According to ML-r²SCAN with hybrid band edges, amorphous Mg0.7Zr0.3O1.3 on InGaAs2 (remark: a learned potential made the glass; this method failed a lab check) has a conduction band offset (Mg0.7Zr0.3O1.3 relative to InGaAs2) of 2.7 eV.
At the ML-r²SCAN with hybrid band edges level, Si0.6La0.4O1.8/GaSb (remark: a learned potential made the glass; this method failed a lab check) shows a conduction band offset (Si0.6La0.4O1.8 relative to GaSb) of 3.2 eV.
At the ML-r²SCAN with hybrid band edges level, Ga2Si2O7/InGaP2 (remark: a learned potential made the glass; this method failed a lab check) shows a conduction band offset (Ga2Si2O7 relative to InGaP2) of 1.6 eV.
According to ML-r²SCAN with hybrid band edges, LaNO3/1L MoTe2 (remark: a learned potential made the glass; this method failed a lab check) has a conduction band offset (LaNO3 relative to MoTe2) of 1.9 eV.
At the ML-r²SCAN with hybrid band edges level, Pr0.7Zn0.3O1.35/4H-SiC (remark: a learned potential made the glass; this method failed a lab check; 4f levels left out) shows a conduction band offset (Pr0.7Zn0.3O1.35 relative to 4H-SiC) of -0.4 eV.
According to ML-r²SCAN with hybrid band edges, Sr0.7Sn0.3O1.3/Ga2AsP (remark: a learned potential made the glass; this method failed a lab check) has a conduction band offset (Sr0.7Sn0.3O1.3 relative to Ga2AsP) of 0.2 eV.
According to ML-r²SCAN with hybrid band edges, Nb0.8Sc0.2O2.3/Si (remark: a learned potential made the glass; this method failed a lab check) has a conduction band offset (Nb0.8Sc0.2O2.3 relative to Si) of 0.3 eV.
At the ML-r²SCAN with hybrid band edges level, amorphous Nd0.8Dy0.2O1.5 on GaN (remark: a learned potential made the glass; this method failed a lab check; 4f levels left out) shows a conduction band offset (Nd0.8Dy0.2O1.5 relative to GaN) of 1.3 eV.